ML-r²SCAN gives Y2NiSn6 [Cmmm] a plasma energy of 4.47 eV.